Machine-learning estimates, not calculations

Calculations on one Mg atom in place of a host Zr atom as a nearest neighbour of interstitial K in monoclinic ZrO2 with surrogate HSE06 yield a binding energy, neutral complex from neutral partners of 4.29 eV.
Calculations on the N_O-Y_Hf complex in Hf0.5Zr0.5O2 in hafnia's polar orthorhombic form, with Hf and Zr in alternate (001) planes with ML-estimated HSE06 yield a fixed-charge binding energy (q = +1) of 0.44 eV.
With ML-predicted HSE06, we obtain for a nearest-neighbor pair of Lu substituting for Ga and substitutional Al on the Ga sublattice in β-Ga2O3 a E_B (neutral) of 0.02 eV.
Calculations on C at a N site paired with an extra, interstitial Mn atom in β-Si3N4 with ML-estimated HSE06 yield a pair binding energy (C_N(-1) + Mn_i(-1) → C_N–Mn_i(-2)) of -0.26 eV.
Calculations on a nearest-neighbor pair of an extra, interstitial F atom and a V_B vacancy in h-BN with ML-estimated HSE06 yield a binding energy with the Fermi level at the conduction band's bottom of -0.79 eV.
Calculations on a Li_Al substitution paired with a Zn_Al substitution in α-Al2O3 with ML-predicted HSE06 yield a binding energy for Li_Al(+1) + Zn_Al(0) → Li_Al–Zn_Al(+1) of 0.43 eV.
Calculations on a nearest-neighbor pair of Si at a Hf site and a B atom occupying a Hf site in ferroelectric orthorhombic HfO2 with ML-estimated HSE06 yield a binding energy (positive if they attract) (B_Hf(0) + Si_Hf(+1) → B_Hf–Si_Hf(+1)) of 1.04 eV.
With estimated HSE06, we obtain for a single Zr atom replacing In and N at a site normally held by P on neighbouring sites in zinc-blende InP a binding energy with pair and constituents neutral of 0.06 eV.
Calculations on a F interstitial beside Ca in place of one In atom in bixbyite In2O3 with estimated HSE06 yield a charge-neutral pair binding energy of 0.84 eV.
Calculations on the O vacancy paired with an extra, interstitial Co atom in rutile SnO2 with ML-predicted HSE06 yield a neutral complex dissociation energy of 0.71 eV.
With ML-estimated HSE06, we obtain for the Nb_Ga substitutional defect and the C_i defect on neighbouring sites in zinc-blende GaAs [F-43m] an energy gain upon Nb_Ga(0) + C_i(0) → Nb_Ga–C_i(0) of 0.87 eV.
Calculations on interstitial Li with substitutional Ca on the Si site as its nearest neighbour in α-quartz SiO2 with estimated HSE06 yield a binding energy (positive if they attract) (Ca_Si(0) + Li_i(+1) → Ca_Si–Li_i(+1)) of 1.08 eV.
With surrogate HSE06, we obtain for the Co interstitial in the first coordination shell of Sn occupying one Ga site in wurtzite GaN a charge-neutral pair binding energy of -0.2 eV.
Calculations on Mn at an interstitial site in the first coordination shell of Zn on the Ga sublattice in In0.5Ga0.5As, with In and Ga in alternate (001) planes (the real alloy is mostly random) with ML-HSE06 yield a binding energy (positive if they attract) (Zn_Ga(-1) + Mn_i(+1) → Zn_Ga–Mn_i(0)) of 0.56 eV.
With ML-HSE06, we obtain for a Fe_i interstitial beside Hf substituting for Sc in cubic Sc2O3 [Ia-3] a binding energy (attraction positive) for Hf_Sc(0) + Fe_i(0) → Hf_Sc–Fe_i(0) of 0.42 eV.
With ML-estimated HSE06, we obtain for the nearest-neighbour pair of the As_N substitutional defect and Zr occupying one Al site in wurtzite AlN a binding energy (positive if they attract) (As_N(0) + Zr_Al(-1) → As_N–Zr_Al(-1)) of 0.69 eV.
Calculations on C substituting for Te next to Sn in place of one Zn atom in zinc-blende ZnTe with ML-estimated HSE06 yield a binding energy with the Fermi level at the valence band's top of 1.06 eV.
With ML-HSE06, we obtain for Ga on Si's site next to Sc on Hf's site in hafnon (HfSiO4) a fixed-charge binding energy (q = -2) of -0.34 eV.
With ML-predicted HSE06, we obtain for the Si-on-Mo substitution immediately neighbouring one N atom in an interstitial position in bulk 2H-MoS2 an energy released by the reaction Si_Mo(-1) + N_i(0) → Si_Mo–N_i(-1) of 1.72 eV.
With surrogate HSE06, we obtain for the first-neighbour pair formed by Lu on the La sublattice and the Ba_La substitutional defect in rhombohedral LaAlO3 a binding energy with the Fermi level at the conduction band's bottom of 0.04 eV.
With surrogate HSE06, we obtain for Pd occupying one Si site in the first coordination shell of a single Ge atom replacing Si in silicon a binding energy (positive if they attract) (between neutral defects) of 0.1 eV.
Calculations on Mg substituting for Ca next to Y occupying one Ca site in fluorite CaF2 with ML-estimated HSE06 yield a Fermi-level-dependent binding energy at mid-gap of 0.16 eV.
Calculations on the nearest-neighbour configuration of Mg on the C sublattice and Cu at an interstitial site in diamond (C) with surrogate HSE06 yield a Fermi-level-dependent binding energy at the valence band's top of 1.48 eV.
Calculations on Ge on Ga's site next to Ge on Ga's site in zinc-blende GaP [F-43m] with estimated HSE06 yield a binding energy evaluated at the conduction band's bottom of -0.33 eV.